AgY4Li3Te2S6 (#166); ML-r²SCAN; modulus of rigidity 23.7 GPa